Machine-learning estimates, not calculations

surrogate r2SCAN+rVV10 run on R32 Ni3Se2 (01-12) grown on Fd-3m LiGa (110) finished: work of separation = 1.6 J/m²
surrogate r2SCAN+rVV10 run on R-3c Ga2O3 (01-12) grown on P2/c InNbO4 (010) finished: work of separation = 2.02 J/m²
surrogate r2SCAN+rVV10 run on P6_3/mmc SrIn2P2 (0001) grown on P2_1/m HfSe3 (10-1) finished: work of separation = 1.14 J/m²
surrogate r2SCAN+rVV10 run on R-3m B6P(0001) on I41/amd TiO2(101) finished: work of separation = 2.53 J/m²
surrogate r2SCAN+rVV10 run on Cmcm HfGe2 (010) grown on Fm-3m HoAs (100) finished: work of separation = 1.5 J/m²
surrogate r2SCAN+rVV10 run on Im-3m Fe (100) grown on F-43m YPtSb (110) (remark: this method failed a lab check: work of separation) finished: work of separation = 2.4 J/m²
surrogate r2SCAN+rVV10 run on Pm-3m ScPt (111) grown on Imm2 Cu2GeTe3 (101) finished: work of separation = 2.15 J/m²
surrogate r2SCAN+rVV10 run on Fd-3m Ge (100) grown on C2/c LaNbO4 (22-1) finished: work of separation = 0.86 J/m²